A fitted model's guesses for possibly hypothetical materials (not calculations).

At the ML-r2SCAN level, tetragonal Au5SbGe (space group P4/mmm) shows a Poisson ratio of 0.440.
According to ML-r2SCAN, orthorhombic SmOs2Co2 (space group Fddd) has a Poisson ratio of 0.398.
According to ML-r2SCAN, LaPdIn (space group P-62m) has a Poisson ratio of 0.360.
According to ML-r2SCAN, monoclinic ordered Ca2Al0.5In0.5B2Os5 (space group P21/m) has a Poisson ratio of 0.322.
At the ML-r2SCAN level, HfFe14Al (space group Cmmm) shows a Poisson ratio of 0.318.
At the ML-r2SCAN level, monoclinic Al2Ti2Te7 (space group P21/c) shows a Poisson ratio of 0.250.
According to ML-r²SCAN+U, TlCoRhF6 (space group P312) has a Poisson ratio of 0.346.
According to ML-r2SCAN, orthorhombic SrB2C2 (space group Cmce) has a Poisson ratio of 0.216.